ML estimates (not calculations).

With ML-r2SCAN, we obtain for the orthorhombic Er2BiSe (0 0 1) surface (Pmmn, no. 59) an E_vac − EF of 3.2 eV.

Calculations on the (130) surface of Y4AsS2 (Cmcm) with ML-r2SCAN+rVV10 yield an E_vac − EF of 2.9 eV.